crystal; symmetry; system; method; result
orthorhombic CdBaTe2; #62; -; ML-r2SCAN and r2SCAN+rVV10; static dielectric constant 18.0
tetragonal zinc tin phosphide; #122; migration of the Zn vacancy, ion charge: 2, path: the easiest; ML-r2SCAN on a learned potential's paths; migration barrier 1.82 eV